## Sr3Mn3Bi2H8O16 (Pnma)
ML-r2SCAN+U shifted to the HSE06 gap results
birefringence at long wavelengths: 0.044

## Ba₆Co₂AsP (P2₁/c, monoclinic)
ML-r2SCAN+rVV10 shifted to the HSE06 gap results
birefringence at long wavelengths: 0.27

## C₃H₁₉WCa₂O₁₂P₂ (P1̄, triclinic)
ML-r2SCAN+rVV10 shifted to the HSE06 gap results
birefringence at long wavelengths: 0.038

## Mg₃Lu₂F₁₂ (P1, triclinic)
ML-r2SCAN shifted to the HSE06 gap results
birefringence at long wavelengths: 0.0083

## K₆PuMo₂Cl₄F₁₁ (P1, triclinic)
ML-r2SCAN+U shifted to the HSE06 gap results
birefringence at long wavelengths: 0.040

## In₂C₃N₂ (P6₃/m, hexagonal)
ML-r2SCAN shifted to the HSE06 gap results
birefringence at long wavelengths: 0.48

## C₃₂H₂₄N₆O₂ (P1̄, triclinic)
ML-r2SCAN+rVV10 shifted to the HSE06 gap results
birefringence at long wavelengths: 0.51

## RbPuS₂ (R3̄m, rhombohedral)
ML-r2SCAN shifted to the HSE06 gap results
birefringence at long wavelengths: 0.31

## Rb₃ReO₅ (P3₁21, trigonal)
ML-r2SCAN shifted to the HSE06 gap results
birefringence at long wavelengths: 0.027

## Si₉H₁₀CoO₉ (P1̄, triclinic)
ML-r2SCAN+U+rVV10 shifted to the HSE06 gap results
birefringence at long wavelengths: 0.061

## Ba₆As₃N (P2₁/c, monoclinic)
ML-r2SCAN+rVV10 shifted to the HSE06 gap results
birefringence at long wavelengths: 0.076

## KNa₂Te₃ (Fddd, orthorhombic)
ML-r2SCAN+rVV10 shifted to the HSE06 gap results
birefringence at long wavelengths: 1.26

## C5H4OS3 (P21/c)
ML-r2SCAN+rVV10 shifted to the HSE06 gap results
birefringence at long wavelengths: 0.34

## KTi(CN2)2 (P-3m1)
ML-r2SCAN shifted to the HSE06 gap results
birefringence at long wavelengths: 0.94

## LaBO₃ (Pna2₁, orthorhombic)
ML-r2SCAN shifted to the HSE06 gap results
birefringence at long wavelengths: 0.043

## Te₈H₁₄O₅ (P2₁, monoclinic)
ML-r2SCAN+rVV10 shifted to the HSE06 gap results
birefringence at long wavelengths: 0.48

## AgSeS₂O₈ (Immm, orthorhombic)
ML-r2SCAN+rVV10 shifted to the HSE06 gap results
birefringence at long wavelengths: 0.60

## Ga₂PbCl₈ (C2/c, monoclinic)
ML-r2SCAN+rVV10 shifted to the HSE06 gap results
birefringence at long wavelengths: 0.033

## H₁₀W₃C₃N₂ (Pnma, orthorhombic)
ML-r2SCAN+rVV10 shifted to the HSE06 gap results
birefringence at long wavelengths: 0.36

## P3IBr7 (P3m1)
ML-r2SCAN+rVV10 shifted to the HSE06 gap results
birefringence at long wavelengths: 0.215

## Cs₃PuHBr₆Cl₈ (P1̄, triclinic)
ML-r2SCAN+rVV10 shifted to the HSE06 gap results
birefringence at long wavelengths: 0.146

## Ag₃Hg₃OsPdBr₄F₁₂ (P2₁/c, monoclinic)
ML-r2SCAN shifted to the HSE06 gap results
birefringence at long wavelengths: 0.33

## Ca₂SrHfS₆ (P6₃mc, hexagonal)
ML-r2SCAN shifted to the HSE06 gap results
birefringence at long wavelengths: 0.082

## Rb₂KYbF₆ (P2₁/c, monoclinic)
ML-r2SCAN shifted to the HSE06 gap + SOC results
birefringence at long wavelengths: 0.0033